Every entry in this file is a machine-learned estimate of what the listed functional would return, not a calculated or measured result. Some random noise has been added.

What does estimated HSE06 give for the E_bind (positive means attraction) for neutral defects of a W_i-Cu_i pair in zinc-blende GeSi (F-43m, ordered arrangement of the alloy atoms)? 0.37 eV.
Within estimated r²SCAN+rVV10, the interfacial work of separation for TiN(001) on Ti-terminated aluminium diboride-type TiB₂(0001) with C at a coverage of 0.36 ML between them (remark: this method has passed no lab check, and failed one on pairs that react) comes to about 1.7 J/m².
We report the estimated r2SCAN relaxed work of separation for an interface holding 6.7 atoms/nm² of B between CuZn(110) and N-terminated TaN(0001) (tungsten carbide type) (remark: not checked against measurements) as about 0.67 J/m².
We report the estimated HSE06 binding energy (positive means attraction) for neutral pair from neutral constituents for Nb on Ge's site next to interstitial Cu in zinc-blende SiGe (F-43m, an ordered alloy) as 1.0 eV.
What does estimated HSE06 give for the binding energy (positive if they attract) (between neutral defects) of the F–Ta complex (Fᵢ–Taᵢ) in beta-gallia (C2/m, monoclinic)? 4.53 eV.
Method: estimated HSE06; property: binding energy (positive if they attract) (between neutral defects); structure: the (Re_Ge + Li_Ge) complex in germanium; value: 1.7 eV.
The estimated HSE06 E_bind (neutral defects, > 0 is attractive) for Mo on Si's site next to P on Si's site in 3C-SiC (F-43m) is 2.14 eV.
With estimated HSE06, the interstitial trapping energy for the defect in diamond cubic elemental silicon (Fd3̄m, #227) made by adding the Ti_i defect to the vacancy-dopant cluster Sn4V (remark: all defects neutral) is 1.67 eV.
Applied to interstitial Ni next to interstitial Zn in diamond-cubic Ge (Fd-3m), estimated HSE06 gives the binding energy (positive if they attract) (between neutral defects) as about 0.7 eV.
